- SrHfO3(010)/Lu2Ti2O7(110) interface: ML-r2SCAN+rVV10 (remark: this method failed a lab check) work of separation 1.73 J/m²
- FeCo(110)/GeS(001) interface: ML-r2SCAN+rVV10 (remark: this method failed a lab check) work of separation 1.79 J/m²
- Bi2O2Se(103)/Rb2SnCl6(111) interface: ML-r2SCAN+rVV10 (remark: this method failed a lab check) work of separation 0.32 J/m²
- Fm-3m Th(111) on P-4m2 InGaSb2(100) [zincblende (110)]: ML-r2SCAN+rVV10 (remark: this method failed a lab check) work of separation 1.85 J/m²